Surrogate-model predictions

Task: estimate the ML-estimated r²SCAN+rVV10 result for Co(0001) (P63/mmc) on CoPt(100) (P4/mmm).
Answer: work of separation 4.1 J/m²

Task: estimate the ML-estimated r²SCAN+rVV10 result for TiB2(10-11) (P6/mmm) on Ru2B3(10-11) (P63/mmc).
Answer: work of separation 5.1 J/m²

Task: estimate the ML-estimated r²SCAN+rVV10 result for VB(001) (Cmcm) on LaCu2(0001) (P6/mmm).
Answer: work of separation 3.9 J/m²

Q: What does ML-estimated r²SCAN+rVV10 give for Sc-terminated aluminium diboride-structured ScB2(0001) covered by Ba(110) (remark: this method has passed no lab check, and failed one on pairs that react)?
A: The work of separation is 1.4 J/m².

Task: estimate the ML-estimated r²SCAN+rVV10 result for FeB-structured ZrSi(210) covered by Ga(010) (remark: this method has passed no lab check, and failed one on pairs that react).
Answer: work of separation 2.1 J/m²

Q: What does ML-estimated r²SCAN+rVV10 give for Ti8C5(01-12) (R-3m) on RuSe2(100) (Pa-3) (remark: this method failed a lab check: work of separation)?
A: The work of separation is 2.3 J/m².

Q: What does ML-estimated r²SCAN+rVV10 give for SrNbO3(010) (Pnma) on Cu3TaTe4(100) (P-43m) (remark: this method failed a lab check: work of separation)?
A: The work of separation is 1.3 J/m².

Q: What does ML-estimated r²SCAN+rVV10 give for NaRhO2(10-14) (R-3m) on GeTe(100) (Fm-3m)?
A: The work of separation is 1.3 J/m².

Task: estimate the ML-estimated r²SCAN+rVV10 result for Cmcm ZrSi2(021) on Pnma ZrGe(010).
Answer: work of separation 2.5 J/m²

Q: What does ML-estimated r²SCAN+rVV10 give for Pm-3m LaMg(100) on Fm-3m Pb(100)?
A: The work of separation is 1.7 J/m².

Q: What does ML-estimated r²SCAN+rVV10 give for NdCd(110) (Pm-3m) on AuSn(0001) (P63/mmc)?
A: The work of separation is 2.5 J/m².

Q: What does ML-estimated r²SCAN+rVV10 give for P-6m2 WC(10-11) on R-3m As(0001)?
A: The work of separation is 2.1 J/m².

Q: What does ML-estimated r²SCAN+rVV10 give for HoRh(110) (Pm-3m) on ZnS(110) (F-43m) (remark: this method failed a lab check: work of separation)?
A: The work of separation is 1.7 J/m².

Task: estimate the ML-estimated r²SCAN+rVV10 result for Ti-terminated Mn5Si3-structured Ti5Si3(10−11) covered by Be(0001) (remark: this method has passed no lab check, and failed one on pairs that react).
Answer: work of separation 3 J/m²

Task: estimate the ML-estimated r²SCAN+rVV10 result for P4/mmm CoPt(100) on Fm-3m NaCl(100) (remark: this method failed a lab check: work of separation).
Answer: work of separation 0.6 J/m²

Task: estimate the ML-estimated r²SCAN+rVV10 result for YGe3(001) (Cmcm) on BaNb2O6(010) (C2221) (remark: this method failed a lab check: work of separation).
Answer: work of separation 0.9 J/m²

Q: What does ML-estimated r²SCAN+rVV10 give for YGe3(010) (Cmcm) on AuZn(111) (Pm-3m)?
A: The work of separation is 2.8 J/m².

Q: What does ML-estimated r²SCAN+rVV10 give for Fm-3m Pb(111) on I4/mcm CuAl2(101)?
A: The work of separation is 1.4 J/m².

Q: What does ML-estimated r²SCAN+rVV10 give for WB2(0001) (P63/mmc) on HfO2(111) (Fm-3m) (remark: this method failed a lab check: work of separation)?
A: The work of separation is 1.9 J/m².

Task: estimate the ML-estimated r²SCAN+rVV10 result for ZrAl3(001) (I4/mmm) on Ti2InN(0001) (P63/mmc).
Answer: work of separation 4 J/m²

Q: What does ML-estimated r²SCAN+rVV10 give for LaPd3(100) (Pm-3m) on Ir4Si5(001) (P21/m)?
A: The work of separation is 4.1 J/m².

Task: estimate the ML-estimated r²SCAN+rVV10 result for P63/mmc Hf2S(0001) on P63mc InN(0001)A (remark: this method failed a lab check: work of separation).
Answer: work of separation 4.1 J/m²

Q: What does ML-estimated r²SCAN+rVV10 give for Sr-terminated cubic perovskite-structured SrMoO3(001) covered by Ni(111) (remark: this method has passed no lab check, and failed one on pairs that react)?
A: The work of separation is 1.5 J/m².

Q: What does ML-estimated r²SCAN+rVV10 give for Ti5Si4(001) (P41212) on ScPd3(111) (Pm-3m)?
A: The work of separation is 3.3 J/m².